Estimated by a model fitted to DFT

Compound; Space group; System; Method; Remark; Result
monoclinic zirconium dioxide; -; oxygen interstitial paired with fluorine in an interstitial position; ML-predicted HSE06; shallow levels aren't counted; charge-state transition level (+/-) under the CBM 3.73 eV
diamond cubic Si; Fd-3m; interstitial Cu next to interstitial Cu; ML-estimated HSE06; shallow levels aren't counted; charge-state transition level (+/0) referenced to the VBM 0.67 eV
cubic Sc2O3; Ia-3; Te on O's site next to Zr on Sc's site; estimated HSE06; -; complex binding energy for (Te(O)-Zr(Sc))^• from Te(O)^× + Zr(Sc)^• (isolated defects minus complex) 0.25 eV
BN; P63/mmc; K migration by the interstitial mechanism, hexagonal, charge +1; surrogate HSE06; -; migration barrier 0.31 eV
4H-silicon carbide; P6_3mc; hydrogen in an interstitial position paired with substitutional ruthenium on the silicon site; ML-predicted HSE06; -; complex binding energy for (Ru(Si)-H(i))′′ from Ru(Si)′ + H(i)′ (isolated defects minus complex) 0.26 eV
monoclinic gallium(III) oxide; -; nickel in an interstitial position paired with substitutional aluminum on the gallium site; ML-estimated HSE06; -; complex binding energy for (Al(Ga)-Ni(i))^•• from Al(Ga)^× + Ni(i)^•• (isolated defects minus complex) 0.01 eV
HfZrO4; Pc; Ga on Hf's site next to Sb on Zr's site, an ordered alloy; surrogate HSE06; shallow levels aren't counted; charge-state transition level (+/0) referenced to the VBM 0.67 eV
monoclinic IGZO; P2/m; iron in an interstitial position paired with substitutional antimony on the gallium site, ordered alloy phase; estimated HSE06; -; complex binding energy for (Sb(Ga)-Fe(i))^•• from Sb(Ga)^•• + Fe(i)^× (isolated defects minus complex) 0.12 eV
o-hafnia; Pca2_1; nitrogen in an interstitial position paired with substitutional aluminum on the hafnium site; surrogate HSE06; -; complex binding energy for (Al(Hf)-N(i))′ from Al(Hf)′ + N(i)^× (isolated defects minus complex) 0.58 eV
wurtzite AlN; P63mc; C on N's site next to Lu on Al's site; ML-HSE06; shallow levels aren't counted; charge-state transition level (3+/+) under the CBM 5 eV
wurtzite GaN; P63mc; N on Ga's site next to Sn on Ga's site; surrogate HSE06; shallow levels aren't counted; charge-state transition level (2+/+) referenced to the VBM 1.09 eV
rhombohedral LAO; -; substitutional niobium on the aluminum site paired with substitutional indium on the lanthanum site; ML-predicted HSE06; -; complex binding energy for (In(La)-Nb(Al))^• from In(La)^× + Nb(Al)^• (isolated defects minus complex) 0.22 eV